Machine-learning estimates, not calculations

ML-r2SCAN+rVV10 predicts that Fd3̄m Lu₂Ti₂O₇(110) grown on Pnma ScAlO₃(100) has an ideal work of separation of 1.46 J m⁻².

ML-r2SCAN+rVV10 gives Imma BaAg₂(011) grown on F4̄3m LuNiSb(110) (remark: this method failed a lab check: work of separation) an ideal work of separation of 1.6 J m⁻².